Estimates, from a fitted model

# ML-estimated melting temperature T_m [K]; ML-estimated volume per atom [Å³ per atom]
Al₂STb₂Te₃ is 1500, 26
Br₃CsK₂ is 930, 39
I₂Pb₂S is 820, 35
ClO [Aea2, no. 41] is 150, 22
Mo3Pb2Br12O7 is 530, 26
Ge₃La is 1400, 22
B₂I₉Rb₃ is 540, 41
CdDy is 1400, 26